Properties predicted by machine learning (not simulated directly):

| Compound | Space group | Theory | Predicted absorption onset relative to the band gap [eV] |
|---|---|---|---|
| monoclinic NaCuIrSe3 | P2_1/m, monoclinic | ML-r2SCAN shifted to the HSE06 gap | 0.212 |
| orthorhombic Y3ReO7 | C222_1, orthorhombic | ML-r2SCAN shifted to the HSE06 gap | 0.243 |
| monoclinic CsSrVF6 | C2, monoclinic | ML-r2SCAN+U+rVV10 shifted to the HSE06 gap | 2.653 |
| monoclinic Rb7Be4Te8 | Cc, monoclinic | ML-r2SCAN+rVV10 shifted to the HSE06 gap | 0.225 |
| Li3NpO4 | I4/mmm | ML-r2SCAN shifted to the HSE06 gap | 0.448 |
| triclinic Sr2MnInCuSnF14 | P-1, triclinic | ML-r2SCAN shifted to the HSE06 gap | 0.112 |
| orthorhombic SrBi2S4 | Cmcm, orthorhombic | ML-r2SCAN+rVV10 shifted to the HSE06 gap | 0.244 |
| tetragonal K2La8Th2Se10O15 | I4/m, tetragonal | ML-r2SCAN shifted to the HSE06 gap | 0.533 |
| Tl3Sc2AcTe6 | C2/m | ML-r2SCAN+rVV10 shifted to the HSE06 gap | 1.103 |
| Tl2KRuF6 | C2/m | ML-r2SCAN shifted to the HSE06 gap | 1.538 |
| monoclinic Si8H15F6N2P | P2_1/m, monoclinic | ML-r2SCAN+rVV10 shifted to the HSE06 gap | 0.127 |
| monoclinic ordered Sr0.2Ca0.8Se | C2/m, monoclinic | ML-r2SCAN shifted to the HSE06 gap | 0.863 |